# Surrogate-model predictions for materials that may not exist (not calculations)

[ML-r²SCAN] GePtMn (P63mc): density of states at the Fermi level with spin-orbit coupling = 0.350 per eV per atom
[ML-r²SCAN] SnInBa (P3m1, #156): density of states at the Fermi level with spin-orbit coupling = 0.438 per eV per atom